A machine-learned model estimated all of the following values to approximate the stated functional; they are not calculations or measurements. Some random noise has been added.

Checked the ML-estimated HSE06 association energy (energy released on pairing, with all species neutral) for the Zn adatom as a nearest neighbour of Na substituting for W in monolayer WS2 and got about 2.6 eV.
The ML-estimated HSE06 value of the defect binding energy (pair and separate parts all uncharged, positive means bound) for Br at a site normally held by O next to Mg on the Si sublattice in SiO2 is 7.4 eV.
Density functional theory with ML-estimated HSE06 puts the binding energy (cost of moving the two defects far apart, all species neutral) for a complex of interstitial Zr and an extra Ru atom between lattice sites at nearest-neighbour separation in bixbyite Y2O3 at about 2.1 eV.
Note that the ML-estimated HSE06 pair stabilization energy (energy saved by combining two neutral defects into a neutral complex) for a complex of a single Te atom replacing As and one Ta atom in place of a host Al atom at nearest-neighbour separation in zinc-blende AlAs is 0.28 eV.
According to ML-estimated HSE06, the neutral-pair binding energy (positive when the pair is more stable than its separate neutral parts) for the Ga vacancy as a nearest neighbour of Cd at a site normally held by In in InGaZnO4 equals 0.06 eV.
For the pairwise binding energy for a single Bi atom replacing As paired with one S atom in place of a host As atom at nearest-neighbour distance in BAs (remark: all defects neutral), the ML-estimated HSE06 value is about 0.36 eV.
ML-estimated HSE06 pair binding strength (energy by which the neutral pair lies below its separate neutral constituents) for the nearest-neighbour pair of the C_O substitutional defect and one O atom in an interstitial position in TiO2 (P42/mnm): 3.9 eV.
Property: pair binding energy (neutral charge states, negative if unbound); system: the Re-on-Ga substitution paired with Zn substituting for In at nearest-neighbour distance in InGaAs2 (P-4m2); ML-estimated HSE06 value: 0.0 eV.
Applied to the first-neighbour pair formed by Pd substituting for Zn and substitutional Fe on the Zn site in zinc-blende ZnSe, ML-estimated HSE06 gives the pair binding strength (energy by which the neutral pair lies below its separate neutral constituents) as about 1.5 eV.
For an extra F atom between lattice sites trapped at a single In vacancy in In0.5Ga0.5As, with In and Ga in alternate (001) planes (the real alloy is mostly random), the pair stabilization energy (energy saved by combining two neutral defects into a neutral complex) expected from ML-estimated HSE06 is about 1.4 eV.
The entry for a defect pair in CeO2 with Bi occupying one Ce site next to the N interstitial records the ML-estimated HSE06 pair stabilization energy (energy saved by combining two neutral defects into a neutral complex) as about 2.55 eV.
If you need the neutral complex binding energy for the first-neighbour pair formed by one Pd atom in an interstitial position and Hf on the La sublattice in hexagonal La2O3, ML-estimated HSE06 gives 1.4 eV.
Within ML-estimated HSE06, the neutral-pair binding energy (positive when the pair is more stable than its separate neutral parts) for ZnSe with substitutional O on the Se site sitting right next to substitutional Li on the Zn site comes to 0.5 eV.
The short answer is that the ML-estimated HSE06 neutral complex binding energy for a pair of adjacent defects in β-Ga2O3 comprising the Bi-on-O substitution and a single Ba atom replacing Ga is 1.6 eV.
With ML-estimated HSE06, the defect-pair binding energy for a single Ba atom replacing B and Ge on the B sublattice side by side in bulk hexagonal BN (remark: all defects neutral) is about 4.64 eV.
